Within ML-r2SCAN shifted to the HSE06 gap+SOC, orthorhombic Bi$_2$BrF$_5$ [No. 71] is found to have a static refractive index n(0) of 2.07.

F on O's site in CsCdP3O9 [Pnma] (in the growth that favours it most) was studied in ML-r2SCAN with HSE06 band edges (remark: further charges may be stable), where its defect formation energy at the valence band maximum (q = +1) equals -2.58 eV.

triclinic Zr$_4$H$_6$O$_2$Se$_4$ [No. 2] was studied in ML-r2SCAN+rVV10 shifted to the HSE06 gap, where its refractive index at a wavelength of 589 nm equals 3.33.

orthorhombic Sn$_2$Ni$_2$NbLa [No. 31] was studied in ML-r2SCAN, where its predicted E$_g$^SOC equals 0.34 eV.

monoclinic MnLaMgN$_4$ [No. 11] was studied in ML-r2SCAN, where its average acoustic velocity equals 3.08 km/s.

Within ML-r2SCAN, Nb5SnRh2 [P-4m2] is found to have a bulk modulus (K) of 204 GPa.

Within ML-r2SCAN+rVV10 with HSE06 band edges, N substituting for O (N$_{O}$) in orthorhombic V$_2$O$_5$ [No. 59] (in the growth that favours it most) (remark: further charges may be stable) is found to have a defect formation energy at the valence band maximum (q = +2) of 0.15 eV.

Within ML-r2SCAN, rhombohedral RhAgGeSe$_4$ [No. 166] (at 300 K) is found to have a median relaxation time τ of the heat carriers of 18.3 ps.